ML estimates.

ML-r2SCAN+rVV10 run on BaLaMgNbO6 in R3, (12-32) facet finished: surface energy = 1.48 J/m2
ML-r2SCAN+U run on Nd2Mn2O7 in P21 finished: mean electron mass = 1.24 m_e
an ML model of a dielectric-dependent hybrid with spin–orbit coupling run on LaAl0.5Y0.5O3/La0.5Bi0.5In0.5Y0.5O3 interface grown on KTaO3(001) (remark: this method failed a lab check) finished: hole barrier from the first layer into the second = -0.89 eV
ML-DFT-r2SCAN run on Sn4Pb2Br3F11 in P21/c finished: mean electron mass = 1.08 m_e
an ML model of the study of a defect (r2SCAN, against HSE06's band edges) run on Tl2PbIn2S5 in Cm, hydrogen interstitial (H_i) (remark: further charges may be stable) finished: defect's formation energy in mid-gap, under the growth that favours it = 0.99 eV
ML-DFT-r2SCAN run on NbPd2 in Immm, (051) facet finished: work function = 4.63 eV
ML-HSE06 with spin–orbit coupling run on AlP/ZnCdS (Zn fraction 0.6875) interface grown on GaAs(001) (remark: this method failed a lab check) finished: electron barrier from the first layer into the second = 0.07 eV
ML-DFT-r2SCAN run on Sr5SiIn4 in Pnna finished: energy of formation = -0.49 eV/atom